Q: What does ML-HSE06 give for KCuHgZrSe4 (P2/m, monoclinic)?
A: The estimated band gap is 1.01 eV.

Task: estimate the ML-DD-RSH-CAM with spin-orbit coupling result for CsSr2NF2 (P-3m1, trigonal).
Answer: estimated band gap 3.23 eV

Task: estimate the ML-HSE06 result for KHgZnSnSe4 (C2, monoclinic).
Answer: estimated band gap 1.43 eV

Q: What does ML-HSE06 give for Ba2ScWO6 (C2/m, monoclinic)?
A: The estimated band gap is 0.79 eV.

Task: estimate the ML-HSE06 result for TlVFe3O12 (Cc, monoclinic).
Answer: estimated band gap 2.34 eV

Q: What does ML-DD-RSH-CAM give for InTiO4 (Cmcm, orthorhombic)?
A: The estimated band gap is 4.62 eV.

Task: estimate the ML-HSE06 result for CsLa2CuSeP3 (Cmcm, orthorhombic).
Answer: estimated band gap 0.00 eV

Task: estimate the ML-HSE06 result for cesium trifluorozincate (R-3c, rhombohedral).
Answer: estimated band gap 6.70 eV

Q: What does ML-HSE06 give for KSrAgPdS2O10 (R-3)?
A: The estimated band gap is 2.73 eV.

Task: estimate the ML-HSE06 result for BaBi3O6 (Immm, orthorhombic).
Answer: estimated band gap 0.00 eV

Task: estimate the ML-HSE06 result for MgIn2VO6 (P1, triclinic).
Answer: estimated band gap 2.74 eV

Task: estimate the ML-G0W0 with spin-orbit coupling result for CaSn3Te4 (R3m).
Answer: estimated band gap 0.52 eV